Estimated by a model fitted to DFT

ML-r2SCAN+rVV10 predicts that HfSe3(001) deposited on Cu2ZnSnS4(100) has a work of separation W_sep of 0.18 J m⁻².